In place of calculations or measurements, all entries below give a machine-learned model's estimate of what the named method would yield. Some random noise has been added.

For the association energy (positive if bound) for neutral defects of the C_O–Wᵢ complex in antiferrodistortive STO, ML-HSE06 yields 4.76 eV.
With ML-HSE06, the E_b for neutral defects (positive = bound) for Ge incorporated on the Sr sublattice complexed with Hf incorporated on the Ti sublattice in tetragonal strontium titanium oxide (I4/mcm) is 1.0 eV.
Turning to a F–Re defect pair (F_As–Re_Ga) in gallium arsenide, the ML-HSE06 binding energy (positive if they attract) (between neutral defects) amounts to -0.1 eV.
Property: pair binding energy (energy of the isolated neutral defects minus that of the neutral pair); system: the Ca_Te substitutional defect in the first coordination shell of O substituting for Mo in monolayer MoTe<sub>2</sub>; ML-HSE06 value: 1.7 eV.
Method: ML-HSE06; property: association energy (energy released on pairing, with all species neutral); structure: the Si_Mo substitutional defect directly beside a vacancy on the Mo sublattice in monolayer MoSe<sub>2</sub>; value: about 1.3 eV.
Turning to a complex of an Ag dopant on a Zn site and the Cl interstitial in zinc-blende ZnSe (F-43m), the ML-HSE06 E_bind for neutral pair from neutral constituents (> 0 is attractive) amounts to 1.5 eV.
Here the E_bind for neutral pair from neutral constituents (energy cost of separating the pair) for P_N–Mg_B in cubic boron nitride (No. 216) is given by ML-HSE06 as -0.1 eV.
Result for the carbon-fluorine pair (C(i)–F(As)) in zinc-blende AsGa, ML-HSE06 level, binding energy (positive if they attract) (between neutral defects): 3.0 eV.
The ML-HSE06 value of the binding energy of the complex (neutral defects, > 0 is attractive) for a zirconium substitutional on germanium adjacent to a palladium substitutional on germanium in quartz-type GeO₂ is 1.7 eV.
